Within ML-r2SCAN, the W host with I solute at T = 750 K is found to have a GB segregation free energy of -2.34 eV.
Na₃B₇O₁₂ (F4̄3c, no. 219) was studied in ML-r2SCAN, where its shear modulus of elasticity equals 53 GPa.
Pd₂FeLi₂ (I4₁/amd, no. 141) was studied in ML-r2SCAN, where its estimated band gap equals 0.00 eV.
ScMgCuS₃ (P2₁/m, no. 11) was studied in ML-r2SCAN, where its K_0 equals 74 GPa.
Ni3Ta on amorphous HfO2 was studied in ML-r2SCAN (remark: a learned potential made the glass), where its work per unit area to separate the interface without relaxation equals 2.39 J/m^2.
A (100)-oriented surface of InMg₂LiO₄ (Pmn2₁, no. 31) was studied in ML-r2SCAN, where its surface formation energy equals 1.30 J/m^2.
Within ML-r2SCAN+rVV10 with HSE06 band edges, a film of orthorhombic InBr(110) on fluorite CaF₂(110) is found to have a valence band offset ΔE_v (positive if lower in CaF₂) of 5.18 eV.
Within ML-HSE06 + spin-orbit coupling, the interface of GaAs₀.₆₂₅P₀.₃₇₅ with In₀.₇₅Al₀.₂₅As₀.₁₂₅P₀.₈₇₅, strained to InP (001) (remark: this method failed a lab check) is found to have a conduction band offset ΔE_c (positive if lower in GaAs₀.₆₂₅P₀.₃₇₅) of 0.19 eV.
The (011) surface of CuNiSnS4 (Imma) was studied in ML-r2SCAN+rVV10, where its electron work function equals 5.47 eV.
Sn₃SrRb₄S₉ (R3, no. 146) was studied in ML-r2SCAN+rVV10 (remark: without LO-TO splitting), where its ω_max(Γ) equals 382 cm⁻¹.
Within an ML model of a dielectric-dependent hybrid + spin-orbit coupling, the interface of BaSnO₃ with Ba₀.₅Sr₀.₅Zr₀.₇₅Sn₀.₂₅O₃, strained to PbZrO₃ (001) (remark: this method failed a lab check) is found to have a conduction band offset ΔE_c (positive if lower in BaSnO₃) of 2.95 eV.
Within ML-r2SCAN, Au₂InBS₆ (P4/mcc, no. 124) is found to have a K_0 of 29.1 GPa.
Within ML-r2SCAN+U and HSE06, Cs2K2CdCo2O8 (P21/c) is found to have a static relative permittivity of 8.7.
MgLiP (P4/nmm, no. 129) was studied in ML-r2SCAN+rVV10, where its K_0 equals 53 GPa.
Within ML-r2SCAN+rVV10, the orthorhombic Cr₃C₂(001)/Sr₂ZrO₄(001) [I4/mmm] interface (remark: this method failed a lab check) is found to have a work of separation W_sep of 1.59 J/m^2.
Ag₄Al₄SO₇ (P1̄, no. 2) was studied in ML-GW (G0W0 from r2SCAN), where its estimated band gap equals 2.64 eV.
Within ML-r2SCAN, Si₂₅.₈Y₁₀.₅O₅₆N₇.₆ glass (remark: a learned potential made the glass) is found to have an energy of formation (E_form) of -2.91 eV/atom.
Within ML-r2SCAN with HSE06's shift, germanium-antimony-selenium glass (3 at.% Ge, 34 at.% Sb and 63 at.% Se) (remark: a learned potential made the glass; this method failed a lab check) is found to have an estimated optical gap E_opt from Tauc extrapolation of 1.25 eV.
Within ML-HSE06, Co₂Al₄O₉ (P6₃/mcm, no. 193) is found to have an estimated band gap of 4.26 eV.
the W host with Cl solute at T = 550 K was studied in ML-r2SCAN, where its GB segregation free energy equals -2.81 eV.
ThB₄S₈ (C2/c, no. 15) was studied in ML-r2SCAN, quasi-harmonic to first order, where its r²SCAN orientation-averaged coefficient of linear thermal expansion at 300 K equals 7.9 10⁻⁶/K.
ordered CsK₀.₅Na₀.₅Te (Ibam, no. 72) was studied in ML-HSE06, on the structure from r2SCAN+rVV10, where its ion-clamped dielectric constant from the HSE06 hybrid functional equals 3.74.
Within ML-HSE06, InAsSeS₂ (R3̄m, no. 166) is found to have an estimated band gap of 1.09 eV.
La2AgP2O (C2/m) was studied in ML-PBEsol, where its estimated band gap equals 0.00 eV.